Approximate values: calculated results with some random noise added.

For the barrier to migration along the (0 0 1) plane for migration of the He interstitial in hexagonal La2O3 (charge state 0) (remark: The lowest form's or the saddle's largest moves, in the smaller cell and then in HSE06, add up to over 0.8 Å, so HSE06's value is less sure), the approximate HSE06 value is about 0.8 eV.
For the zircon-type HfSiO4(110)/monoclinic Ga2O3(100) heterointerface, the approximate r2SCAN+rVV10 with HSE06 band edges VBM of HfSiO4 relative to Ga2O3 is about -1.8 eV.
Here the minimum segregation energy for Hf in the Pd matrix (T = 900 K) is given by approximate r2SCAN as -0.3 eV.
Our approximate dielectric-dependent hybrid + spin-orbit coupling estimate of the VBM of PbSnO3 relative to Ca0.5Pb0.5ZrO3 for PbSnO3/Ca0.5Pb0.5ZrO3 on YInO3(001) is -0.43 eV.
The value we adopt for the approximate HSE06 (0/+) defect level above the top of the valence band of the Zr-Li pair (Zr_Hf–Li_i) in monoclinic HfO2 (P21/c) (remark: some electrons of Zr_Hf–Li_i(0) may be the host's own) is 4.94 eV.
For Mg in place of Al or Ga at the interface of Al0.5Ga0.5As on GaAs(001) (1.56×10¹⁴ per cm²), the approximate HSE06 E(solute at interface) − E(solute in bulk Al0.5Ga0.5As) is about -0.02 eV.
Going by approximate HSE06 (Ansatz, unrelaxed), the E_seg relative to the bulk for substitutional Al_Si on the film side of the a-Ti0.50(Si,Ge)0.50/Si0.5Ge0.5 interface (wide sample 3, site 11, coordination: 7 Ti + 3 Si) should be about -0.72 eV.
For the work per unit area to rigidly separate the interface for monolayer InSe on Ni(100) (remark: the sheet didn't stay whole), the approximate r2SCAN+rVV10 value is about 1.5 J m-2.
[approximate r2SCAN with HSE06 band edges] The n-type Schottky barrier height for LaCu2 on α-Ga2O3(0001) (remark: this method failed its lab check) is 0.6 eV.
[approximate r2SCAN] The highest transition-state energy among solute hops for diffusion of the Au_Rh-V_Rh complex in Rh is 1.46 eV.
If you need the (2+/4+) defect level above the top of the valence band for La on Hf's site next to N on O's site in HfZrO4 (Pc, an ordered alloy) (remark: La_Hf–N_O(+4) has rearranged away from the named sites; La_Hf–N_O(+4) may not be converged), approximate PBE0 gives about 1.9 eV.
The value we adopt for the approximate dielectric-dependent hybrid + spin-orbit coupling CBM of La0.5Y0.5Al0.25In0.75O3 relative to KTa0.5Sb0.5O3 of KTa0.5Sb0.5O3/La0.5Y0.5Al0.25In0.75O3 on KTa0.5Sb0.5O3(001) (remark: this method failed a lab check: barrier for electrons) is 0.6 eV.
The approximate PBE0 data give the metastable (+/2+) defect level above the top of the valence band for La on Zr's site next to La on Zr's site in ZrSiO4 (I41/amd) as 0.8 eV.
The approximate PBE0 (0/+) defect level above the top of the valence band for the Al-vacancy pair (AlMg–VMg) in MgO is about 1.0 eV.
Property: acceptor ionization energy (−/0); system: the Mg-vacancy pair (MgGa–VGa) in GaN (remark: the host may rearrange around Mg_Ga–v_Ga(0); Mg_Ga–v_Ga can rearrange into a lower defect); approximate HSE06 value: about 1.03 eV.
